{"formula": "Li2Te(111) (Fm-3m) on RbLaSe2(10-14) (R-3m)", "xc": "ML-r2SCAN+rVV10 with HSE06 band edges", "band offset VBM(Li2Te) − VBM(RbLaSe2) [eV]": 0.44}
{"formula": "Cu2CdSnTe4(001) (I-42m) on ZnSe2(100) (Pa-3)", "xc": "ML-r2SCAN+rVV10 with HSE06 band edges", "band offset VBM(Cu2CdSnTe4) − VBM(ZnSe2) [eV]": 0.49}
{"formula": "SrNb2O6(010) (P21/c) on RbH(110) (Fm-3m), lattice match 2", "xc": "ML-r2SCAN+rVV10 with HSE06 band edges", "band offset VBM(SrNb2O6) − VBM(RbH) [eV]": -2.15}
{"formula": "CaZrO3(001) (Pnma) on ZrO2(110) (Fm-3m)", "xc": "ML-r2SCAN+rVV10 with HSE06 band edges", "band offset VBM(CaZrO3) − VBM(ZrO2) [eV]": -0.49}
{"formula": "AlP(110) (F-43m) on HfSiO4(101) (I41/amd)", "xc": "ML-r2SCAN+rVV10 with HSE06 band edges", "band offset VBM(AlP) − VBM(HfSiO4) [eV]": 2.80}
{"formula": "WS2(0001) (P63/mmc) on ZnCr2O4(110) (Fd-3m), lattice match 2", "xc": "ML-r2SCAN+rVV10 with HSE06 band edges", "band offset VBM(WS2) − VBM(ZnCr2O4) [eV]": 1.62}
{"formula": "F-43m CdSe(110) on Pmc21 InGaN2(100) [wurtzite (11-20)]", "xc": "ML-r2SCAN+rVV10 with HSE06 band edges", "band offset VBM(CdSe) − VBM(InGaN2) [eV]": 0.17}
{"formula": "R-3m YOF(0001) on Pcca BiGaO3(100), fit 2", "xc": "ML-r2SCAN+rVV10 with HSE06 band edges", "band offset VBM(YOF) − VBM(BiGaO3) [eV]": -0.69}